Sc6Sn2Ge in P-62m, neutral Sc vacancy, Sc-rich
functional: ML-r²SCAN
E$_{form}$: 1.87 eV

interface of In$_{0.4375}$Ga$_{0.5625}$As with In$_{0.375}$Al$_{0.625}$As, (110) orientation, at the in-plane lattice constant of ZnS$_{0.5}$Te$_{0.5}$
functional: ML-HSE06 + spin-orbit coupling
remark: this method failed a lab check
VBO (In$_{0.4375}$Ga$_{0.5625}$As − In$_{0.375}$Al$_{0.625}$As): 0.33 eV

MgFe$_6$P$_4$ in P$\bar{6}$m2, no. 187
functional: ML-r²SCAN
bulk resistivity at room temperature: 109 uOhm cm

Sr$_2$GaNbO$_6$ in I4/m, no. 87, Mn-for-Ga substitution (MnGa)
functional: ML-r2SCAN with HSE06 band edges
remark: further charges may be stable
(-1/0) acceptor level above the valence band: 3.23 eV

MgYGaAt$_6$ in P$\bar{3}$1c, no. 163
functional: ML-r2SCAN+rVV10
hole effective mass: 0.79 mₑ

HgSi$_2$As$_2$Te$_2$ in P$\bar{4}$2m, no. 111
functional: ML-r2SCAN+rVV10
formation enthalpy: -0.01 eV/atom

Bi$_3$AsTe$_6$ in R3m, no. 160, Sn-for-Te substitution (SnTe), in the growth environment that most promotes this defect
functional: ML-r2SCAN with HSE06 band edges
remark: further charges may be stable
ΔH$_f$ (E$_F$ = E$_{VBM}$ + E$_g$/2): 1.03 eV

YZn on CdS(0001)
functional: ML-r2SCAN with HSE06 band edges
remark: this method failed a lab check
Schottky barrier to the conduction band: -0.36 eV